Output of a DFT surrogate for possibly hypothetical materials (not first-principles results):

We ran ML-r2SCAN+rVV10 on monoclinic Bi$_{2}$O$_{3}$(010) deposited on cubic GaN(110) and found that its interface dipole (ID) is -1.0 eV.

When orthorhombic AuSn$_{4}$(001) deposited on GaSe(0001) [P6$_{3}$/mmc] is calculated with ML-r2SCAN+rVV10, the interface dipole (ID) is 0.1 eV.